Estimates, from a fitted model

For each compound: ML-estimated average atomic volume [Å³ per atom]; ML-estimated energy of formation [eV/atom]
Cs3RuO3, 24.5, -1.44
La(AuO2)3, 14.07, -1.13
Na2InRh, 21.0, -0.14
Ca2Ge3Au, 22.3, -0.58
NbRhAs, 15.14, -0.67
RbLi2TaSe4, 28.2, -1.20
RbCeCl2S2O9, 17.64, -1.97
GeAsS, 23.8, -0.29
LiSm2Cr2Ag3Te8, 26.7, -0.75
Ba3TiV2Zn2S12, 23.7, -1.49
CsH3Pt4SN2O2, 15.99, -0.41
Zn22Mn, 15.03, -0.06
Ho3Se4, 24.5, -2.10
Y3AuN, 21.1, -1.14
SrHo2Al8O16 (P21/c, No. 14), 10.79, -3.59
SrRh2O2, 13.62, -1.38
BaLiLa4Ta9O30, 13.31, -3.30
GdKO2, 16.69, -3.00
NH4PbC5OCl2, 13.74, -0.32
YMoN3, 13.83, -0.99
Ag2BKSe3, 24.5, -0.45
RbGaAs2O7, 14.26, -1.78
CuH8C6O2Sb, 11.09, -0.16
Co(TaF3)2(TaF6)2, 14.24, -3.15
Rb6Sb2Te9Ga2, 39.4, -0.78
Cs2LiAlF6, 16.54, -3.49
MgB2H14Pt2, 9.26, -0.09
H4IC9N3O, 13.03, 0.08
NaV0.62Fe1.38PS2O12 (R-3c, No. 167), 12.37, -1.92
Sr2CaBrCl2, 30.0, -2.10
LiPtSeS6, 20.8, -0.36
CaNi2Ge2, 16.62, -0.55